Surrogate-model predictions

formula	symmetry	system	theory	remark	result
4H-SiC	P63mc	complex formed by substitutional antimony on the carbon site and a carbon vacancy defect (Sb(C)–Vac(C))	ML-estimated HSE	shallow levels aren't counted	transition level (3+/1+) above E_v 1.07 eV
beta-Si3N4	P63/m	complex formed by substitutional carbon on the silicon site and substitutional carbon on the silicon site (C(Si)–C(Si))	surrogate HSE	shallow levels aren't counted	double acceptor level (1−/2−) above E_v 3.8 eV
ZnO	-	complex formed by substitutional aluminum on the zinc site and substitutional rhenium on the zinc site (Al(Zn)–Re(Zn))	ML-HSE	shallow levels aren't counted	transition level (4+/3+) above E_v 0.71 eV
quartz-type GeO2	-	complex formed by substitutional lutetium on the germanium site and manganese at an interstitial site (Lu(Ge)–Mn(i))	ML-estimated HSE	shallow levels aren't counted	donor level (1+/0) above E_v 3.65 eV
beta-Ga2O3	C2/m	As on Ga's site next to a vacancy of O	ML-HSE	shallow levels aren't counted	transition level (2+/0) above E_v 2.95 eV
ferroelectric orthorhombic HfO2	-	complex formed by substitutional tellurium on the oxygen site and substitutional tungsten on the hafnium site (Te(O)–W(Hf))	ML-HSE	shallow levels aren't counted	triple acceptor level (2−/3−) above E_v 5.07 eV
Si	-	complex formed by substitutional antimony and substitutional tungsten (Sb(Si)–W(Si))	ML-HSE	shallow levels aren't counted	double donor level (2+/1+) above E_v 0.29 eV
bixbyite In2O3	Ia-3	vacancy of In next to a vacancy of In	ML-HSE	shallow levels aren't counted	donor level (1+/0) above E_v 0.95 eV
monoclinic ordered Hf0.5Zr0.5O2	Pc	complex formed by substitutional iron on the zirconium site and substitutional tellurium on the oxygen site (Fe(Zr)–Te(O)), an ordered alloy	ML-estimated HSE	shallow levels aren't counted	transition level (3−/4−) above E_v 5.47 eV
θ-Al2O3	C2/m	In on Al's site next to S on O's site	surrogate HSE	shallow levels aren't counted	transition level (4+/3+) above E_v 0.17 eV
zinc-blende Si0.5Ge0.5	-	complex formed by substitutional calcium on the silicon site and fluorine at an interstitial site (Ca(Si)–F(i)), an ordered alloy	ML-predicted HSE	shallow levels aren't counted	donor level (1+/0) above E_v 0.24 eV
monoclinic ZrO2	P21/c	complex formed by substitutional copper on the zirconium site and substitutional titanium on the zirconium site (Cu(Zr)–Ti(Zr))	ML-predicted HSE	shallow levels aren't counted	double acceptor level (1−/2−) above E_v 1.99 eV
sinoite (Si2N2O)	-	complex formed by substitutional antimony on the silicon site and substitutional selenium on the nitrogen site (Sb(Si)–Se(N))	ML-predicted HSE	shallow levels aren't counted	transition level (0/2−) above E_v 5.25 eV
α-quartz SiO2	-	complex formed by substitutional germanium on the silicon site and copper at an interstitial site (Ge(Si)–Cu(i))	ML-predicted HSE	shallow levels aren't counted	transition level (1+/1−) above E_v 5.02 eV
AlN	-	complex formed by substitutional gallium on the nitrogen site and substitutional magnesium on the aluminum site (Ga(N)–Mg(Al))	surrogate HSE	shallow levels aren't counted	transition level (4+/3+) above E_v 0.3 eV
cubic BAs	-	complex formed by substitutional zirconium on the boron site and interstitial arsenic (Zr(B)–As(i))	surrogate HSE	shallow levels aren't counted	donor level (1+/0) above E_v 0.5 eV